MgMnCr4Se8 [F-43m]; ML-r²SCAN and HSE06; maximum longitudinal piezoelectric stress coefficient: 0.05 C m⁻²
Y4Se3O3 [Pmc21]; ML-r²SCAN+rVV10 and r²SCAN; maximum longitudinal piezoelectric stress coefficient: 0.47 C m⁻²
triclinic BaB2Se2S2 [P1, #1]; ML-DFT-r2SCAN; maximum longitudinal piezoelectric stress coefficient: 0.31 C m⁻²
orthorhombic Ga5As3Se3 [Pmm2, #25]; ML-DFT-r2SCAN; maximum longitudinal piezoelectric stress coefficient: 0.21 C m⁻²
orthorhombic Sr2GeSe2S2 [Ama2, #40]; ML-r²SCAN+rVV10 and r²SCAN; maximum longitudinal piezoelectric stress coefficient: 0.46 C m⁻²
tetragonal ordered Hg0.5Mg0.5S [P-4m2, #115]; ML-DFT-r2SCAN; maximum longitudinal piezoelectric stress coefficient: 0.53 C m⁻²
orthorhombic Ca7V4ZnN12 [Pmc2_1, #26]; ML-DFT-r2SCAN; maximum longitudinal piezoelectric stress coefficient: 1.15 C m⁻²
rhombohedral Be3In2O6 [R3m, #160]; ML-DFT-r2SCAN; maximum longitudinal piezoelectric stress coefficient: 0.79 C m⁻²
CuCd2InS4 [I-42m]; ML-DFT-r2SCAN; maximum longitudinal piezoelectric stress coefficient: 0.34 C m⁻²
orthorhombic K4CaI2Cl4 [Pmm2, #25]; ML-r²SCAN+rVV10 and r²SCAN; maximum longitudinal piezoelectric stress coefficient: 0.17 C m⁻²
Ca4Ga6O12S [I-43m]; ML-DFT-r2SCAN; maximum longitudinal piezoelectric stress coefficient: 0.41 C m⁻²
monoclinic ordered Ge0.5Si0.5Se2 [P2_1, #4]; ML-r²SCAN+rVV10 and r²SCAN; maximum longitudinal piezoelectric stress coefficient: 0.08 C m⁻²